Estimated by a model fitted to DFT

1. m-HfO2, complex of a Lu_Hf substitution and interstitial Hf: ML-predicted HSE06 complex binding energy, Lu_Hf(-1) + Hf_i(+2) → Lu_Hf–Hf_i(+1) 0.79 eV